Calculated results with some random noise added

Formula & System & Method & Remark & Pairing energy for neutral defects (positive if bound) [eV] \\
\hline
baddeleyite-type hafnium dioxide & Si–vacancy defect pair (Si_Hf–V_Hf) & approximate HSE06 & the host may rearrange around Si_Hf–v_Hf(0); Si_Hf–v_Hf can rearrange into a lower defect; the host may rearrange around v_Hf(0) & 0.93 \\